Task: estimate the ML-r2SCAN meta-GGA result for the (100) surface of Pd₈Pt₂Ge (palladium platinum germanide) (C2/m).
Answer: work function 4.93 eV

Q: What does ML-r2SCAN meta-GGA give for the (130) intermetallic Nd₃Ni₂Sn₇ surface (Cmmm)?
A: The work function is 3.94 eV.

Task: estimate the ML-r2SCAN meta-GGA result for the (114) intermetallic Hf₂Ru₃In surface (P4/mmm).
Answer: work function 4.19 eV

Q: What does ML-r2SCAN meta-GGA give for the (100) surface of YRh₄Si₂ (yttrium rhodium silicide) (Pnma)?
A: The work function is 3.45 eV.

Q: What does ML-r2SCAN meta-GGA give for the (21-30) surface of Li2Hf3N4 (P63mc)?
A: The work function is 2.46 eV.

Task: estimate the ML-r2SCAN+rVV10 result for the (101̄) surface of CuPt₂O₃ (copper platinum oxide) (C2/m).
Answer: work function 5.58 eV

Task: estimate the ML-r2SCAN meta-GGA result for the (101) intermetallic TiMo₇ surface (P4/mmm).
Answer: work function 3.85 eV

Task: estimate the ML-r2SCAN meta-GGA result for the (211) surface of TiTa2B2 (P4/mbm).
Answer: work function 4.08 eV

Q: What does ML-r2SCAN meta-GGA give for the (110) surface of Ca3Hf6Zr14Ga9Ir3 (I4mm)?
A: The work function is 3.60 eV.

Task: estimate the ML-r2SCAN meta-GGA result for the (112̄6) intermetallic ScCo₃ surface (R3̄m).
Answer: work function 3.86 eV

Task: estimate the ML-r2SCAN meta-GGA result for the (010) surface of IrGe (iridium germanide) (P2₁/c).
Answer: work function 4.87 eV

Task: estimate the ML-r2SCAN meta-GGA result for the (111) surface of Y₃Al₂C (yttrium aluminum carbide) (P4₁32).
Answer: work function 3.15 eV